{"compound": "crystalline CuIr/ZrO₂ interface", "method": "ML-r²SCAN", "remark": "a learned potential made the glass", "unrelaxed work of separation [J/m²]": 1.37}
{"compound": "CaSn on amorphous ZrO2", "method": "ML-r²SCAN", "remark": "a learned potential made the glass", "unrelaxed work of separation [J/m²]": 2.31}